Surrogate-model predictions

A Sn atom occupying a Hf lattice site complexed with Na in an interstitial position (Sn_{Hf}–Naᵢ) in monoclinic HfO₂ (P2₁/c) was studied in ML-estimated HSE06, where its binding energy (positive if they attract) (Sn_Hf(-2) + Na_i(+1) → Sn_Hf–Na_i(-1)) equals 0.75 eV.